Output of a DFT surrogate for real and hypothetical materials (not simulated directly):

ML-r²SCAN+rVV10 run on hexagonal WNi3P4(10-11) surface (#187) finished: surface energy = 1.5 J/m²